These notes report only estimates from a machine-learned model of what the named methods would give, not calculations or measurements. Some random noise has been added.

Density functional theory with surrogate hybrid DFT (HSE06) puts the binding energy (energy released on pairing) for neutral pair from neutral constituents for As on Ge's site next to interstitial H in diamond-cubic Ge (Fd-3m) at about 0.44 eV.
If surrogate hybrid DFT (HSE06) is used for a vacancy of Si next to C on Si's site in zinc-blende SiGe (F-43m, an ordered alloy), the resulting pairing energy (neutral pair from neutral constituents, energy cost of separating the pair) is 0.1 eV.
If surrogate hybrid DFT (HSE06) is used for a defect pair of Fe at the Si position and an interstitial S atom in zinc blende Si₀.₅Ge₀.₅ (alloy with ordered site occupancy), the resulting pair binding energy (> 0 is attractive) for neutral defects is 1.1 eV.
Surrogate hybrid DFT (HSE06) predicts the binding energy (neutral defects, > 0 is attractive) for the silver–vacancy pair in germanium (Ge) to be 1.6 eV.
In the surrogate hybrid DFT (HSE06) description of Ta on Ge's site next to interstitial W in zinc-blende SiGe (F-43m, an ordered alloy), the E<sub>b</sub> (neutral defects, > 0 is attractive) is about 1.2 eV.
The surrogate hybrid DFT (HSE06) data give the complex binding energy for neutral pair from neutral constituents (positive = bound) for Na in an interstitial position paired with a S-on-Si substitution in zinc-blende Si0.5Ge0.5 (alloy with ordered site occupancy) as 1.0 eV.
Modelling the vacancy–Pd complex (Vac_Ge–Pd_Si) in zinc-blende SiGe (F-43m, No. 216, ordered alloy phase) with surrogate hybrid DFT (HSE06), one finds that the E_bind (> 0 is attractive) for neutral pair from neutral constituents is 2.0 eV.
Next is Be on Si's site next to Li on Ge's site in zinc-blende SiGe (F-43m, an ordered alloy), where surrogate hybrid DFT (HSE06) puts the binding energy (neutral defects, positive means attraction) at about 1.2 eV.
For reference, the surrogate hybrid DFT (HSE06) interstitial binding energy (relative to the existing neutral cluster and a distant neutral interstitial, positive if bound) for the cobalt interstitial held at a complex of one vacancy and one N on adjoining lattice sites in Ge (germanium) is about 3.3 eV.
If you need the Eb (neutral pair from neutral constituents, energy cost of separating the pair) for the (Nb_i–Se_Ge) defect complex in diamond-cubic germanium, surrogate hybrid DFT (HSE06) gives 1.4 eV.
In surrogate hybrid DFT (HSE06), the binding energy (positive if they attract) (between neutral defects) associated with Na at a substitutional site paired with Mg at a substitutional site in α-germanium is about 2.27 eV.
System: a single manganese interstitial added to the Bi3V cluster in Ge; functional: surrogate hybrid DFT (HSE06); capture energy (drop in energy on adding one neutral interstitial to the neutral cluster): 1.3 eV.
For a system consisting of the Ti_i defect added to a vacant site bordered by three Be in substitutional positions in Ge (germanium), the surrogate hybrid DFT (HSE06) capture energy (drop in energy on adding one neutral interstitial to the neutral cluster) is about 2.12 eV.
The value we adopt for the surrogate hybrid DFT (HSE06) overall binding energy of a single Be2GeV defect in diamond cubic Si (remark: all defects neutral) is about 3.9 eV.
The surrogate hybrid DFT (HSE06) binding energy of the complex (energy released on pairing) for neutral defects for S on the Si site paired with Li on the Si site in zinc-blende SiGe (ordered alloy structure) is 1.62 eV.
Our surrogate hybrid DFT (HSE06) estimate of the binding energy (> 0 is attractive) for neutral pair from neutral constituents for the Se_Si-Ca_Si associate in Si is 2.9 eV.
For reference, the surrogate hybrid DFT (HSE06) interstitial trapping energy (energy before capture minus energy after, neutral charge states throughout) for interstitial titanium trapped by a monovacancy with one Sb substituted in its first shell in Si is 2.3 eV.
The binding energy of the complex (positive = bound) for neutral defects obtained with surrogate hybrid DFT (HSE06) for a substitutional N impurity complexed with an interstitial W atom (N_Si–W_i) in Si is 2.2 eV.
